Sr2FeTeO6 in P-1 was studied in ML-r2SCAN+U, with HSE06's ε∞, where its ε_s equals 16.3.